Machine-learning estimates, not calculations

Rh(111) bonded to Ta-ended CuAl2-structured Ta2B(001) by ML-estimated r2SCAN+rVV10 (remark: this method has passed no lab check, and failed one on pairs that react) -> ideal work of separation (W_sep) 6.1 J m-2
Fm-3m NdTe(100) on P-6m2 NbN(10-10) by ML-estimated r2SCAN+rVV10 -> separation work 1.6 J m-2
C15 MgCu2(111) on fcc Pb(100) by ML-estimated r2SCAN+rVV10 -> separation work 1.8 J m-2
rhombohedral Zr3O(10-11) on trigonal Co2AlSi2(01-11) by ML-estimated r2SCAN+rVV10 -> separation work 3.2 J m-2
cubic ScSe(100) on hexagonal HfB2(11-20) by ML-estimated r2SCAN+rVV10 -> separation work 2.4 J m-2
orthorhombic Ta5B6(010) on orthorhombic GeS(100) by ML-estimated r2SCAN+rVV10 (remark: this method failed a lab check: work of separation) -> separation work 1.2 J m-2
β-TeO3(0001) on rhombohedral ZnPdF6(0001) by ML-estimated r2SCAN+rVV10 -> separation work 1.6 J m-2
β-Mo2N(100) on wurtzite-stannite Cu2MgSiSe4(010) by ML-estimated r2SCAN+rVV10 (remark: this method failed a lab check: work of separation) -> separation work 1.4 J m-2
bcc Ta(100) on cubic TmMg(100) by ML-estimated r2SCAN+rVV10 -> separation work 3 J m-2
P63/mmc MoTe2(0001) on Cmcm CaSO4(001) by ML-estimated r2SCAN+rVV10 -> separation work 0.3 J m-2
A15 Nb3Te(111) on C15 YPt2(100) by ML-estimated r2SCAN+rVV10 -> separation work 3.2 J m-2
Fd-3m C(110) on Fm-3m PbF2(110) by ML-estimated r2SCAN+rVV10 -> separation work 0.6 J m-2
bcc K(110) on hexagonal CuAlO2(10-10) by ML-estimated r2SCAN+rVV10 (remark: this method failed a lab check: work of separation) -> separation work 0.7 J m-2
rhombohedral Ti2O3(01-12) on cubic LaZn(100) by ML-estimated r2SCAN+rVV10 -> separation work 2.1 J m-2
rock-salt TbTe(100) on hexagonal AlB2(0001) by ML-estimated r2SCAN+rVV10 -> separation work 1.7 J m-2
fcc Co(110) on CsCl-type NdCd(110) by ML-estimated r2SCAN+rVV10 -> separation work 3.2 J m-2